Rough figures, taken from calculations and perturbed at random.

Within the approximate r2SCAN approximation, the segregation energy E_seg from the GaAs interior for a substitutional Be impurity (Ga or In site) at the In0.25Ga0.75As/GaAs(001) interface (1.56×10¹⁴ per cm²) takes the value about -0.1 eV.
Our approximate HSE06 estimate of the partitioning energy (bulk In0.5Al0.5As minus bulk InP) for a substitutional S impurity (As or P site) at the In0.5Al0.5As/InP(001) interface (1.43×10¹⁴ per cm²) is 0.0 eV.
[approximate r²SCAN+rVV10] The work of interfacial separation for fergusonite GdNbO4(010) on a hexagonal BN(0001) substrate is 0.84 J/m2.
Within approximate r2SCAN, the Gibbs free energy of grain boundary segregation for Cr in Al at 850 K comes to 0.0 eV.
Going by approximate HSE06, the interfacial segregation energy (Si bulk reference) for Li as an interstitial at the interface of Si0.5Ge0.5 on Si(001) (1.69×10¹⁴ per cm²) (remark: the alloy is an ordered stand-in) should be about -0.08 eV.
